These calculated values have been blurred a little, so none is exact

A V_O-Lu_Hf pair in baddeleyite-type hafnium dioxide was studied in approximate DFT-HSE06, where its binding energy (positive if they attract) (Lu_Hf(-1) + v_O(+1) → Lu_Hf–v_O(0)) equals 0.78 eV.
Zn on In's site next to Zn on In's site in bixbyite In2O3 (space group Ia-3) was studied in approximate DFT-HSE06 (remark: the host may rearrange around Zn_In–Zn_In(+1)), where its transition level above valence band (+1/0) equals 0.33 eV.
La on Ca's site next to La on Ca's site in CaF2 (space group Fm-3m) was studied in approximate DFT-HSE06 (remark: the host may rearrange around La_Ca–La_Ca(-1); the host may rearrange around La_Ca(-1)), where its binding energy (positive if they attract) (La_Ca(-1) + La_Ca(0) → La_Ca–La_Ca(-1)) equals 1.19 eV.
B on Si's site next to C on Si's site in 3C-SiC (space group F-43m) was studied in approximate DFT-HSE06, where its binding energy (positive if they attract) (B_Si(0) + C_Si(0) → B_Si–C_Si(0)) equals 0.68 eV.